Task: estimate the ML-r²SCAN+rVV10 with HSE06 band edges result for the titanium disulfide/single-layer tin selenide junction (remark: this method failed a lab check).
Answer: φ_Bn 1.56 eV

Task: estimate the ML-r²SCAN+rVV10 result for monolayer WS2 on TaC(100).
Answer: work of separation without relaxation 0.65 J/m^2

Task: estimate the ML-r²SCAN+U result for a (010)-oriented LaO3Sm surface [Pnma, no. 62].
Answer: surface formation energy 1.17 J/m^2

Q: What does ML-DFT-r2SCAN give for AuBa3In2 [P4/mmm, no. 123]?
A: The formation energy per atom is -0.59 eV per atom.

Task: estimate the ML-r²SCAN+rVV10 result for the 1T-TaS2/single-layer platinum ditelluride junction.
Answer: work of separation without relaxation 0.32 J/m^2

Q: What does an ML model of a learned potential give for amorphous Co52Al48 oxide?
A: The volumetric mass density is 3.56 g/cm^3.

Q: What does ML-HSE06 with spin–orbit coupling give for the junction between In0.75Al0.25As0.9375P0.0625 and In0.1875Al0.8125N on a (001) GaAs substrate (remark: this method failed a lab check)?
A: The CBM of the second layer relative to the first layer is 0.61 eV.

Q: What does ML-DFT-r2SCAN give for AlAu2CaZn [I-4m2, no. 119]?
A: The bulk modulus K is 83 GPa.

Q: What does ML-r²SCAN+rVV10 give for the Be–Si exchange defect in Ag2BeSiTe4 [I-4, no. 82] (charge: 0)?
A: The formation energy of a close antisite pair is 0.84 eV.

Q: What does ML-DFT-r2SCAN give for a palladium silicide contact to AlGaSb2(110)?
A: The areal energy density of the interface is 0.49 J/m^2.

Task: estimate the ML-DFT-r2SCAN result for C2DyKS6 [C2/c, no. 15].
Answer: effective mass of holes 2.00 m_0

Q: What does ML-DFT-HSE06 give for Sb4SnTe [P2/m, no. 10]?
A: The predicted bandgap energy is 0.00 eV.